Predictions of a model fitted to DFT for known or invented materials:

When KNa₃Zn₂Sn₂ (Pm) is calculated with ML-r²SCAN, the predicted E_g is 0.05 eV.
We ran ML-r²SCAN on YNi₂O₅ (130) (Pbam) and found that its surface energy σ is 1.35 J/m².
We ran an ML model of a dielectric-dependent hybrid + spin-orbit coupling on the junction between K₀.₅Na₀.₅Ta₀.₂₅Nb₀.₇₅O₃ and BaSnO₃ grown on BaSn₀.₅Ge₀.₅O₃(001) (remark: this method failed a lab check) and found that its valence band offset of K₀.₅Na₀.₅Ta₀.₂₅Nb₀.₇₅O₃ with respect to BaSnO₃ is 0.59 eV.
When Tc and Ni on each other's sites in TcNiO₃ (P2₁/c) (charge: 0) is calculated with ML-r²SCAN+U, the energy cost of swapping two nearby atoms is 1.96 eV.